Surrogate-model predictions

Within ML-predicted r²SCAN+rVV10, R-3m Sb(0001) on Fm-3m HfO2(110) (remark: this method failed a lab check: work of separation) is found to have a work of interfacial separation of 0.48 J/m^2.
tetragonal Ti5Se4(100) on top of Chevrel-phase Mo3Te4(10-11) was studied in ML-predicted r²SCAN+rVV10, where its work of interfacial separation equals 0.68 J/m^2.
hexagonal Nb3S4(10-10) on top of face-centered cubic Pd(100) was studied in ML-predicted r²SCAN+rVV10, where its work of interfacial separation equals 2.35 J/m^2.
rhombohedral Sb2Te3(0001) on top of orthorhombic Y3TaO7(110) was studied in ML-predicted r²SCAN+rVV10, where its work of interfacial separation equals 0.36 J/m^2.
Within ML-predicted r²SCAN+rVV10, NaCl-type InTe(110) on top of orthorhombic In4Te3(010) (remark: this method failed a lab check: work of separation) is found to have a work of interfacial separation of 0.43 J/m^2.
Within ML-predicted r²SCAN+rVV10, monoclinic MnPS3(001) on top of hexagonal AlN(10-10) is found to have a work of interfacial separation of 0.65 J/m^2.
Within ML-predicted r²SCAN+rVV10, orthorhombic Zr2Se(100) on top of cubic Fe(111) is found to have a work of interfacial separation of 2.72 J/m^2.
Within ML-predicted r²SCAN+rVV10, cubic Laves phase ZrW2(100) on top of cubic LaRh2(100) is found to have a work of interfacial separation of 5.34 J/m^2.
Within ML-predicted r²SCAN+rVV10, P63/mmc Ti3Al(0001) on Pca21 HfO2(210) (remark: this method failed a lab check: work of separation) is found to have a work of interfacial separation of 2.2 J/m^2.
tetragonal Pd4Se(100) on top of face-centered cubic Pd(110) was studied in ML-predicted r²SCAN+rVV10, where its work of interfacial separation equals 3.43 J/m^2.
I4/mmm TiGa3(001) on C2/m NbTe2(20-1) was studied in ML-predicted r²SCAN+rVV10, where its work of interfacial separation equals 1.3 J/m^2.
cubic TiC(100) on top of orthorhombic Sr3GeO(010) was studied in ML-predicted r²SCAN+rVV10 (remark: this method failed a lab check: work of separation), where its work of interfacial separation equals 1.24 J/m^2.
Within ML-predicted r²SCAN+rVV10, hexagonal MoN(11-20) on top of hexagonal Re(10-11) is found to have a work of interfacial separation of 5.12 J/m^2.
Within ML-predicted r²SCAN+rVV10, orthorhombic LaGaO3(110) on top of rhombohedral ZnSnF6(01-12) is found to have a work of interfacial separation of 0.67 J/m^2.
Fm-3m PmPo(100) on Fm-3m ThP(100) was studied in ML-predicted r²SCAN+rVV10, where its work of interfacial separation equals 1.04 J/m^2.
CoAl(110) on top of W-terminated WC(0001) (tungsten carbide type) was studied in ML-predicted r²SCAN+rVV10 (remark: this method has passed no lab check, and failed one on pairs that react), where its work of separation (WoS) equals 4.86 J/m^2.
bct In(101) on top of tetragonal Tb2O2Te(101) was studied in ML-predicted r²SCAN+rVV10 (remark: this method failed a lab check: work of separation), where its work of interfacial separation equals 0.77 J/m^2.
Within ML-predicted r²SCAN+rVV10, hexagonal NbN(10-11) on top of rhombohedral RbSmO2(10-11) (remark: this method failed a lab check: work of separation) is found to have a work of interfacial separation of 0.97 J/m^2.
Within ML-predicted r²SCAN+rVV10, CuAu-type NbIr(100) on top of cubic ZnSe(100) (remark: this method failed a lab check: work of separation) is found to have a work of interfacial separation of 2.35 J/m^2.
Pm-3m YPt3(100) on Fm-3m Rh2P(111) was studied in ML-predicted r²SCAN+rVV10, where its work of interfacial separation equals 3.17 J/m^2.
cubic RbF(100) on top of B3 BeTe(100) was studied in ML-predicted r²SCAN+rVV10, where its work of interfacial separation equals 1.04 J/m^2.
Within ML-predicted r²SCAN+rVV10, Ni(001) on top of Ti2N(111) (anti-rutile type) (remark: this method has passed no lab check, and failed one on pairs that react) is found to have a work of separation (WoS) of 3.95 J/m^2.
Within ML-predicted r²SCAN+rVV10, hexagonal BaAgSb(10-12) on top of tetragonal K2PtCl4(111) is found to have a work of interfacial separation of 0.57 J/m^2.
Within ML-predicted r²SCAN+rVV10, Pm-3m Sc3InN(100) on I-4 ZnIn2Te4(100) (remark: this method failed a lab check: work of separation) is found to have a work of interfacial separation of 1.8 J/m^2.
Within ML-predicted r²SCAN+rVV10, Fm-3m Ir2P(110) on Im-3m W(110) is found to have a work of interfacial separation of 5.27 J/m^2.
Within ML-predicted r²SCAN+rVV10, hexagonal WC(10-10) on top of hexagonal NbAu2(10-10) is found to have a work of interfacial separation of 5.38 J/m^2.
Within ML-predicted r²SCAN+rVV10, cubic LaRu2(111) on top of trigonal La2O3(0001) (remark: this method failed a lab check: work of separation) is found to have a work of interfacial separation of 1.25 J/m^2.
cubic TiIr3(100) on top of hexagonal CuS(0001) was studied in ML-predicted r²SCAN+rVV10, where its work of interfacial separation equals 3.36 J/m^2.
Within ML-predicted r²SCAN+rVV10, Fm-3m Ir(100) on P63/mmc TlInS2(0001) (remark: this method failed a lab check: work of separation) is found to have a work of interfacial separation of 1.3 J/m^2.
hexagonal NbN(10-11) on top of CuAu-I-type MnPt(001) was studied in ML-predicted r²SCAN+rVV10, where its work of interfacial separation equals 3.46 J/m^2.
Within ML-predicted r²SCAN+rVV10, pyrochlore Bi2Ir2O7(100) on top of t-HfO2(001) (remark: this method failed a lab check: work of separation) is found to have a work of interfacial separation of 1.24 J/m^2.
Within ML-predicted r²SCAN+rVV10, full-Heusler Co2FeAl(100) on top of tetragonal Mn3Ga(001) is found to have a work of interfacial separation of 5.18 J/m^2.